{"compound": "monoclinic Fe1 Ir3 Si2", "space_group": "P21/m", "method": "ML-DFT (PBEsol)", "estimated bandgap energy [eV]": 0.00}